Surrogate-model predictions (not simulated directly):

1. I4Te3V2 [P-3m1]: ML-r2SCANh (remark: without LO-TO splitting) ω_max(Γ) 248 1/cm
2. Ca3O4Zn [Pmn2_1], (010) slab: an ML model of the study of adsorption in HSE06+D4 (starting from r2SCAN's structures) HSE06+D4 adsorption energy of hydrogen 0.3 eV
3. Re3Ti gate on ZrO2, with 4.5 interfacial O atoms per nm²: ML-DFT (r2SCAN) (remark: a learned potential made the glass) unrelaxed W_sep 3.7 J m-2
4. Sr6YRh(BO3)6 [R-3], F on O's site: ML-hybrid DFT (HSE06) (remark: further charges may be stable) trap level Et − Ev (+1/0) 3.0 eV
5. β-Ga2O3–β-Al0.25In0.5Ga1.25O3 heterointerface, (001) orientation, at the in-plane lattice constant of β-In0.25Ga1.75O3: an ML model of a dielectric-dependent hybrid + SOC (remark: this method failed a lab check) conduction-band edge of β-Al0.25In0.5Ga1.25O3 above that of β-Ga2O3 -0.1 eV
6. amorphous C38Si18H23N21 at 2.562 g/cm³: ML-r2SCAN+rVV10 (remark: a learned potential made the glass) formation energy E_f -0.2 eV per atom
7. Ca3MgSc7Y21 [Pm-3m]: ML-r2SCAN+rVV10 B0 39 GPa
8. Os2Rh2Si [P-3m1]: ML-DFT (r2SCAN) B0 300 GPa